Estimated by a model fitted to DFT

crystal, theory, remark, interfacial cleavage energy [J/m^2]
Mg(0001)/fluorite-type NiSi2(111) stack, ML-r2SCAN+rVV10, "this method has passed no lab check, and failed one on pairs that react", 1.7